Machine-learning estimates for known or invented materials (not first-principles results).

[ML-r²SCAN+U] Ba₃Ta₂V₂GeO₁₁ (P1): distance to the next valence band of its spin = 0.270 eV
[ML-r2SCAN] Ca2BiCuO5 (Cmc21): distance to the next valence band of its spin = 0.004 eV
[ML-r2SCAN] PbTmCuSe3 (Pnma): distance to the next valence band of its spin = 0.004 eV
[ML-r²SCAN+U] Ba6ScCr(AlO3)6 (R-3): distance to the next valence band of its spin = 0.007 eV
[ML-r²SCAN+U] Fe₃Ag₆Sb₃W₂O₂₃ (C2): distance to the next valence band of its spin = 0.057 eV
[ML-r²SCAN+U] AuV3(PO4)6 (P1): distance to the next valence band of its spin = 0.027 eV
[ML-r²SCAN+U] SrMgCoF₇ (P1̄): distance to the next valence band of its spin = 0.008 eV
[ML-r²SCAN+rVV10] YUSe4 (P2/m): distance to the next valence band of its spin = 0.122 eV